ML estimates (not simulated directly):

ML-r²SCAN+rVV10 with HSE06 band edges predicts that Sn vacancy in MgSnP2 (space group Pna21) (remark: further charges may be stable) has a (0/-1) defect level above the top of the valence band of 1.9 eV.
ML-DD-RSH-CAM predicts that N on O's site in BiMgVO5 (space group P21/c) (remark: further charges may be stable) has a (0/-1) defect level above the top of the valence band of 2.5 eV.
ML-DD-RSH-CAM predicts that a Zn monovacancy in ordered Mg₀.₅Zn₀.₅Te (space group Pna2₁) (remark: further charges may be stable) has a (0/-1) defect level above the top of the valence band of 0.8 eV.
ML-DFT-HSE06 gives Ba-site K in Li₂BaTe₂ (space group Pnma) (remark: further charges may be stable) a (0/-1) defect level above the top of the valence band of 0.1 eV.
ML-DFT-HSE06 predicts that Nb-site C in AlNbO₄ (space group C2/m) (remark: further charges may be stable) has a (0/-1) defect level above the top of the valence band of 1.8 eV.
ML-DFT-HSE06 gives O-site N in LaInO₃ (space group Pnma) (remark: further charges may be stable) a (0/-1) defect level above the top of the valence band of 1.9 eV.
ML-DD-RSH-CAM predicts that Bi-site Ga in Al₈BiP₇ (space group F4̄3m) (remark: further charges may be stable) has a (0/-1) defect level above the top of the valence band of 0.9 eV.
ML-DD-RSH-CAM predicts that Li on Sr's site in SrB2S4 (space group P21/c) (remark: further charges may be stable) has a (0/-1) defect level above the top of the valence band of 0.6 eV.
ML-r²SCAN+rVV10 with HSE06 band edges predicts that S-site N in Tl₂SiS₃ (space group P1̄) (remark: further charges may be stable) has a (0/-1) defect level above the top of the valence band of 0.5 eV.
ML-r²SCAN+rVV10 with HSE06 band edges predicts that Ba-site K in BaAu₂SnS₄ (space group C222₁) (remark: further charges may be stable) has a (0/-1) defect level above the top of the valence band of 0.0 eV.
ML-r²SCAN+rVV10 with HSE06 band edges gives Mo-site Nb in MoTe₂ (space group P6̄m2) (remark: further charges may be stable) a (0/-1) defect level above the top of the valence band of 0.2 eV.
ML-r²SCAN+rVV10 with HSE06 band edges gives Sb on P's site in In4AsP3 (space group P-43m) (remark: further charges may be stable) a (0/-1) defect level above the top of the valence band of 1.6 eV.
ML-DFT-HSE06 predicts that Al on Ge's site in Ge5Si11 (space group P1) (remark: further charges may be stable) has a (0/-1) defect level above the top of the valence band of 0.0 eV.
ML-r²SCAN with HSE06 band edges gives Ni on Zr's site in Sr2ZrO4 (space group I4/mmm) (remark: further charges may be stable) a (0/-1) defect level above the top of the valence band of 1.7 eV.
ML-DD-RSH-CAM predicts that O-site N in LiCl·H₂O (space group Cmcm) (remark: further charges may be stable) has a (0/-1) defect level above the top of the valence band of 5.0 eV.
ML-r²SCAN with HSE06 band edges gives Cu-site Ni in Cu₂HgSiS₄ (space group Pmn2₁) (remark: further charges may be stable) a (0/-1) defect level above the top of the valence band of 1.7 eV.